Rough figures, taken from calculations and perturbed at random

approximate HSE gives Li on Ga's site next to Zn on Ga's site in β-Ga2O3 [C2/m] (remark: the host may rearrange around Li_Ga–Zn_Ga(+1)) a pairing energy for Li_{Ga}• + Zn_{Ga}× -> (Li_{Ga}–Zn_{Ga})• (energy released on pairing) of 1 eV. approximate HSE gives F on O's site next to Nb on Zr's site in monoclinic ZrO2 [P21/c] a (2+/+) CTL above the VBM of 3.3 eV. approximate HSE predicts that an indium vacancy next to titanium incorporated on the indium sublattice (V_{In}–Ti_{In}) in bixbyite indium sesquioxide (remark: the host may rearrange around Ti_In–v_In(+2); the host may rearrange around Ti_In–v_In(+1)) has a (2+/+) CTL above the VBM of 0.89 eV. approximate HSE gives Mg on Si's site next to interstitial Li in α-quartz SiO2 [P3221] a pairing energy for Mg_{Si}′ + Liᵢ• -> (Mg_{Si}–Liᵢ)× (energy released on pairing) of 1.63 eV.